Estimated by a model fitted to DFT

| crystal | space group | case | method | remark | result |
|---|---|---|---|---|---|
| monoclinic HfO2 | - | Fe_{Hf}–Nb_{Hf} pair | surrogate hybrid DFT (HSE06) | shallow levels aren't counted | transition level below conduction band (+1/0) 4.79 eV |
| wurtzite BeO | P63mc | Cu on Be's site next to interstitial Co | estimated hybrid DFT (HSE06) | - | binding energy (positive if they attract) (between neutral defects) 4.92 eV |
| diamond cubic Si | - | Mn_{i}–Ni_{i} pair | estimated hybrid DFT (HSE06) | - | binding energy (positive if they attract) (Fermi level at mid-gap) 0.32 eV |
| cubic Sc2O3 | Ia-3 | Li_{i}–N_{i} pair | estimated hybrid DFT (HSE06) | - | binding energy (positive if they attract) (between neutral defects) 3.51 eV |
| zinc-blende ZnTe | F-43m | cobalt hopping between interstitial positions, +2 charge state | surrogate DFT (r2SCAN) | - | migration barrier 0.47 eV |
| C-type Y2O3 | - | Cd_{Y}–Zn_{Y} pair | estimated hybrid DFT (HSE06) | - | binding energy (positive if they attract) (between neutral defects) 0.92 eV |
| zinc-blende InP | F-43m | Mo_{In}–Se_{P} pair | estimated hybrid DFT (HSE06) | - | binding energy (positive if they attract) (Fermi level at the valence band's top) -0.87 eV |
| zinc-blende GaP | F-43m | Lu on Ga's site next to interstitial Fe | ML-estimated hybrid DFT (HSE06) | - | binding energy (positive if they attract) (Fermi level at the valence band's top) 0.18 eV |
| periclase (MgO) | - | B_{Mg}–Fe_{Mg} pair | ML-hybrid DFT (HSE06) | shallow levels aren't counted | transition level above valence band (+3/+2) 0.48 eV |
| 3C-SiC | F-43m | sulfur–vacancy pair moving on the carbon sublattice, neutral | surrogate DFT (r2SCAN) | - | migration barrier 4.2 eV |
| CuAu-I ordered In0.5Ga0.5As | - | Cu_{i}–Fe_{i} pair, atomically ordered alloy | ML-predicted hybrid DFT (HSE06) | - | binding energy (positive if they attract) (between neutral defects) 0.21 eV |
| zinc-blende CdTe | - | Br_{Te}–P_{Cd} pair | estimated hybrid DFT (HSE06) | - | binding energy (positive if they attract) (Br_Te(+1) + P_Cd(+1) → Br_Te–P_Cd(+2)) 0.11 eV |
| wurtzite AlN | - | Hf_{Al}–In_{Al} pair | ML-hybrid DFT (HSE06) | - | binding energy (positive if they attract) (Hf_Al(+1) + In_Al(0) → Hf_Al–In_Al(+1)) -0.02 eV |
| ordered zinc-blende Si0.5Ge0.5 | F-43m | iron hopping between interstitial positions, +2 charge state | ML-DFT (r2SCAN) | - | migration barrier 0.66 eV |
| wurtzite ZnO | P6_3mc | Cr_{i}–Zn_{i} pair | ML-estimated hybrid DFT (HSE06) | - | binding energy (positive if they attract) (Cr_i(0) + Zn_i(+2) + e⁻ → Cr_i–Zn_i(+1)) 0.83 eV |
| corundum (Al2O3) | - | Cu_{Al}–Mg_{Al} pair | ML-hybrid DFT (HSE06) | - | binding energy (positive if they attract) (Cu_Al(-2) + Mg_Al(-1) → Cu_Al–Mg_Al(-3)) -0.82 eV |
| cubic BN | - | I_{N}–Cl_{i} pair | ML-predicted hybrid DFT (HSE06) | - | binding energy (positive if they attract) (Fermi level at the valence band's top) -1.41 eV |
| cubic diamond (C) | - | complex of a vanadium substitutional and a sodium interstitial defect | ML-predicted hybrid DFT (HSE06) | - | binding energy (positive if they attract) (vanadium_C(-1) + Na_i(+1) → vanadium_C–Na_i(0)) 2.04 eV |
| CaF2 | Fm-3m | Al on Ca's site next to B on Ca's site | surrogate hybrid DFT (HSE06) | - | binding energy (positive if they attract) (Al_Ca(+1) + B_Ca(-1) → Al_Ca–B_Ca(0)) 1.33 eV |
| beta-Si3N4 | - | v_{N}–v_{Si} pair | estimated hybrid DFT (HSE06) | shallow levels aren't counted | transition level above valence band (+1/0) 0.93 eV |
| bixbyite In2O3 | Ia-3 | tungsten hopping between interstitial positions, +6 charge state | ML-DFT (r2SCAN) | - | migration barrier 1.79 eV |
| rhombohedral YOF | R-3m | barium–vacancy pair moving on the yttrium sublattice, -4 charge state | ML-estimated hybrid DFT (HSE06) | - | migration barrier 3 eV |
| alpha-SnO | P4/nmm | H_{i}–Li_{i} pair | ML-estimated hybrid DFT (HSE06) | - | binding energy (positive if they attract) (H_i(+1) + Li_i(+1) → H_i–Li_i(+2)) -0.03 eV |
| β-Ga2O3 | C2/m | Ge on Ga's site next to interstitial Ga | ML-predicted hybrid DFT (HSE06) | shallow levels aren't counted | transition level above valence band (+4/+2) 3.11 eV |